- a-SiO₂/(Ba,Pa)Ox/a-HfO₂ (Ba:Pa = 75:25 in the interlayer): ML-r²SCAN (remark: a learned potential made the glass; this method failed a lab check; the HfO2 is largely crystalline) ΔVT -1.038 V